Estimated by a model fitted to DFT

We ran estimated r2SCAN+rVV10 on a fcc Th(110)/tetragonal Mo$_{3}$B$_{2}$(201) stack and found that its interface separation energy is 3.3 J m⁻².

We ran estimated r2SCAN+rVV10 on I4/mcm TiSb2(112) on Fd-3m LaRu2(111) and found that its interface separation energy is 2.8 J m⁻².

We ran estimated r2SCAN+rVV10 on an A15 Cr$_{3}$Si(110)/orthorhombic BaPd(010) stack and found that its interface separation energy is 2 J m⁻².

When a rutile IrO$_{2}$(110)/tetragonal FeGa$_{3}$(001) stack is calculated with estimated r2SCAN+rVV10 (remark: this method failed a lab check: work of separation), the interface separation energy is 2.8 J m⁻².

When P63/mmc MnSb(10-10) on Pm-3m ErMg(100) is calculated with estimated r2SCAN+rVV10, the interface separation energy is 2.3 J m⁻².

We ran estimated r2SCAN+rVV10 on a hexagonal LiPd(10-10)/rhombohedral KErS$_{2}$(0001) stack (remark: this method failed a lab check: work of separation) and found that its interface separation energy is 0.4 J m⁻².

We ran estimated r2SCAN+rVV10 on a Pu2C3-type Y$_{2}$C$_{3}$(100)/fcc Ag(100) stack and found that its interface separation energy is 1.6 J m⁻².

We ran estimated r2SCAN+rVV10 on a fluorite-type NiSi$_{2}$(111)/orthorhombic ScSi(010) stack and found that its interface separation energy is 2.1 J m⁻².

We ran estimated r2SCAN+rVV10 on Pm-3m CoGa(110) on P-3m1 PtS2(0001) (remark: this method failed a lab check: work of separation) and found that its interface separation energy is 0.9 J m⁻².

We ran estimated r2SCAN+rVV10 on a cubic LuMg(100)/tetragonal Ba$_{2}$Nb$_{5}$O$_{9}$(001) stack and found that its interface separation energy is 2.4 J m⁻².

When Pnma CsPbBr3(010) on I-42m Cu2CdGeSe4(001) is calculated with estimated r2SCAN+rVV10, the interface separation energy is 0.4 J m⁻².

We ran estimated r2SCAN+rVV10 on P63/mmc Re(0001) on P63/mcm Hf5Si3(0001) and found that its interface separation energy is 4.3 J m⁻².

When a tetragonal Nb$_{4}$N$_{5}$(001)/cubic V$_{3}$Si(110) stack is calculated with estimated r2SCAN+rVV10, the interface separation energy is 4 J m⁻².

When the V(110)/SrO(110) (rock salt type) interface is calculated with estimated r2SCAN+rVV10 (remark: this method failed a lab check: a work of adhesion's change between two substrates), the work of interfacial separation per unit area is 2 J m⁻².

We ran estimated r2SCAN+rVV10 on a cubic Ir(111)/bcc Na(111) stack and found that its interface separation energy is 2 J m⁻².

We ran estimated r2SCAN+rVV10 on a hexagonal Ru(0001)/wurtz-stannite Cu$_{2}$ZnSiS$_{4}$(010) stack (remark: this method failed a lab check: work of separation) and found that its interface separation energy is 1.7 J m⁻².

We ran estimated r2SCAN+rVV10 on a fcc Co(110)/orthorhombic Ca$_{2}$SiO$_{4}$(100) stack (remark: this method failed a lab check: work of separation) and found that its interface separation energy is 1.2 J m⁻².

When a cubic InSb(110)/tetragonal SnO$_{2}$(100) stack is calculated with estimated r2SCAN+rVV10, the interface separation energy is 0.8 J m⁻².

We ran estimated r2SCAN+rVV10 on an orthorhombic CuSbS$_{2}$(001)/monoclinic As$_{2}$Te$_{3}$(001) stack and found that its interface separation energy is 0.3 J m⁻².

We ran estimated r2SCAN+rVV10 on P6/mmm MgB2(10-10) on I-42d ZnSnSb2(101) (remark: this method failed a lab check: work of separation) and found that its interface separation energy is 1.6 J m⁻².

When a fcc Pd(100)/cubic MgAu(100) stack is calculated with estimated r2SCAN+rVV10, the interface separation energy is 3.6 J m⁻².

When a tetragonal BaTiO$_{3}$(110)/tetragonal AlInP$_{2}$(112) [zincblende (110)] stack is calculated with estimated r2SCAN+rVV10, the interface separation energy is 1.5 J m⁻².

When a cubic Si(111)/wurtz-stannite Cu$_{2}$CdSiSe$_{4}$(010) stack is calculated with estimated r2SCAN+rVV10, the interface separation energy is 1.2 J m⁻².

We ran estimated r2SCAN+rVV10 on a CsCl-type PrCd(111)/hexagonal ScB$_{2}$(10-11) stack and found that its interface separation energy is 2.2 J m⁻².

We ran estimated r2SCAN+rVV10 on a hexagonal Ti$_{2}$GaC(10-10)/trigonal SnS$_{2}$(0001) stack (remark: this method failed a lab check: work of separation) and found that its interface separation energy is 1.4 J m⁻².

When a cubic YMg(110)/cubic GaP(100) stack is calculated with estimated r2SCAN+rVV10 (remark: this method failed a lab check: work of separation), the interface separation energy is 2.7 J m⁻².

We ran estimated r2SCAN+rVV10 on a cubic LaZn(100)/body-centered tetragonal In(101) stack and found that its interface separation energy is 2 J m⁻².

When an AuCu3-type TmIn$_{3}$(100)/tetragonal TiAl(110) stack is calculated with estimated r2SCAN+rVV10, the interface separation energy is 2.4 J m⁻².

When the Pb(111)/YVO$_{4}$(100) (zircon type) interface is calculated with estimated r2SCAN+rVV10 (remark: this method failed a lab check: a work of adhesion's change between two substrates), the work of interfacial separation per unit area is 0.4 J m⁻².

We ran estimated r2SCAN+rVV10 on P-3m1 Ba3MgNb2O9(11-20) on Pnma SrGd2O4(001) and found that its interface separation energy is 2.1 J m⁻².

We ran estimated r2SCAN+rVV10 on a rock-salt HoS(100)/C15 HfMo$_{2}$(111) stack and found that its interface separation energy is 2.5 J m⁻².

We ran estimated r2SCAN+rVV10 on P6/mmm ScB2(11-20) on Pm-3m SrHg(100) and found that its interface separation energy is 1.8 J m⁻².